compound & symmetry & case & method & surface energy [J/m2] \\
\hline
NaScW2O8 & P2/c & (010) surface & ML-DFT-r2SCAN & 0.5 \\
Y5RuPd4 & P4/mmm & (101) surface & ML-DFT-r2SCAN & 1.4 \\